Machine-learned estimates follow: all values approximate what the named method would give, and none is a calculation or measurement. Some random noise has been added.

The table lists the surrogate r2SCAN segregation energy per atom (most stable interface position minus a position inside the semiconductor) for an interstitial Zn atom located at the Si(110)/W boundary (remark: an idealized interface) as about -2.1 eV.
The surrogate HSE06 prediction for the sequential binding energy (energy with which the preformed neutral cluster holds one further neutral interstitial) of an extra Au atom between lattice sites bound to a cluster of two In substituted next to a vacancy in germanium is 3.41 eV.
For a single Ge atom replacing In as a nearest neighbour of one Mg atom in place of a host In atom in In2O3, the surrogate HSE06 pair binding energy (neutral charge states, negative if unbound) is 2.5 eV.
Surrogate r2SCAN puts the segregation energy per dopant atom for an extra Hf atom between lattice sites at the plane of contact between Sn and Si(110) (remark: an idealized interface) at -1.4 eV.
With surrogate r2SCAN, the segregation energy per dopant atom for one P atom in place of a host Si atom at the interface of Cr (bcc) on SiGe(110) (remark: an idealized interface) is -1.14 eV.
If you need the relaxed separation work (lower of the values for leaving the impurity on the film or on the substrate) for the Pt(001)/Hf-ended SrHfO3(010) (orthorhombic perovskite structure) boundary decorated with Cl at 3/4 monolayer coverage (remark: this method failed a lab check: a work of adhesion's change between two substrates), surrogate r2SCAN+rVV10 gives 0.93 J/m².
Density functional theory with surrogate HSE06 puts the defect-pair binding energy for the Nb-on-Ge substitution in the first coordination shell of a single Cu atom replacing Si in SiGe (F-43m) (remark: all defects neutral) at 2.3 eV.
Based on surrogate r2SCAN, the solute segregation energy (energy with the dopant at its preferred interface site less that with it in the semiconductor) for an interstitial Cu atom at the interface of Si(111) with an overlayer of Y5Ge3 (remark: an idealized interface) is estimated at -2.1 eV.
Q: What is the surrogate HSE06 defect-pair binding energy for Ga occupying one Al site immediately neighbouring the La monovacancy in LaAlO3 (remark: all defects neutral)? A: -0.18 eV.
In the surrogate HSE06 description of the nearest-neighbour configuration of the Mn_i defect and Ag occupying one B site in BN (F-43m) (remark: all defects neutral), the binding energy is 4.59 eV.
Using surrogate r2SCAN, we find that the segregation energy (minimum dopant energy over interface sites minus its energy within the semiconductor) for the W interstitial at the interface between Pd3Pb and SiGe(001) (remark: an idealized interface) is -1.91 eV.
The best-site segregation energy (interface minus semiconductor interior) obtained with surrogate r2SCAN for the B_Si substitutional defect placed at the Ca2N (relaxed from COD 2200084)-on-Si(111) interface (remark: an idealized interface) is -0.9 eV.
We consider one Zn atom in an interstitial position and the Ag_Si substitutional defect side by side in 4H-SiC, for which the surrogate HSE06 complex binding energy (sum of the two neutral formation energies minus that of the neutral pair) is 3.7 eV.
Here the interfacial work of separation (both surfaces relaxed, impurity retained by the one that binds it more strongly) for Mo(110) on rock salt-type ZrN(110) with N at a dose of 3.4e14 cm^-2 between them (remark: not checked against measurements) is given by surrogate r2SCAN as 2.8 J/m2.
